Estimated by a model fitted to DFT

Crystal, Method, Work of separation per unit area [J/m^2]
TmTl (111)/Cr3Si (100) junction, ML-estimated r2SCAN+rVV10, 2.83